# Properties predicted by machine learning

According to ML-r2SCAN, Co and P on each other's sites in orthorhombic CoP (charge: 0) has a ΔE for site exchange of a nearby atom pair of 4.08 eV.
At the ML-HSE06 level, Sr₁₉.₈Al₁₃.₁Si₉.₃O₅₇.₉ glass (remark: a learned potential made the glass) shows a predicted band gap including tail states of 4.97 eV.
At the ML-r2SCAN+U level, Cu6CoO8Br (I4/mmm) shows a B0 of 148 GPa.
At the ML-r2SCAN level, Zn₃Cu (P4/mmm, no. 123) shows an unscreened plasma frequency ωp from the r²SCAN functional of 9.43 eV.
According to ML-HSE06, Tl₂S₃ (P1, no. 1) has a predicted electronic band gap of 1.52 eV.
According to ML-RPBE, the (001) surface of CaLaCo2As2 (I41/amd) has an energy of adsorption of CO (GGA-RPBE) of -0.86 eV.
According to ML-r2SCAN, Cr20Rh3B6 (Fm-3m) has a predicted electronic band gap of 0.00 eV.
At the ML model of a dielectric-dependent hybrid + SOC level, the BaₓSr₁₋ₓTiO₃ (x = 0.5)/PbSnₓTi₁₋ₓO₃ (x = 0.75) heterojunction on Y₀.₅Bi₀.₅ScO₃(001) (remark: this method failed a lab check) shows an Ec(second layer) - Ec(first layer) of 0.50 eV.
According to ML-r2SCAN+rVV10 with HSE06 band edges, Pnma CuSbS2(001) on I-42d CaGeN2(100) has an Ev(film) - Ev(substrate) of 0.87 eV.
According to ML-r2SCAN, MgSc2S4 (Fd-3m) has a CBM effective mass of 0.58 m₀.
At the ML-r2SCAN level, ZnGa₂SeS₃ (Pna2₁, no. 33) shows a formation energy from the elements of -0.86 eV atom⁻¹.
At the ML-r2SCAN+U level, CaFeTaO5 (C2/c) shows a predicted electronic band gap of 3.03 eV.
At the ML-r2SCAN+rVV10 with HSE06 band edges level, Fd-3m YRh2(100) on P3121 GeO2(10-11) (remark: this method failed a lab check) shows a ΦBn of 0.32 eV.
According to ML-r2SCAN with HSE06 band edges, Hf on La's site in La2W2O9 (P-1) (in the growth that favours it most) (remark: further charges may be stable) has a defect formation energy at mid-gap of 0.07 eV.
According to ML-r2SCAN+rVV10, Zn₂₁.₈Sn₁₆.₄Al₂.₉O₅₈.₉ glass (remark: a learned potential made the glass) has a density (d) of 5.99 g cm⁻³.
At the ML-r2SCAN+U+rVV10 level, Ca₂CoO₂Br₂ (I4/mmm, no. 139) shows a B0 of 48.7 GPa.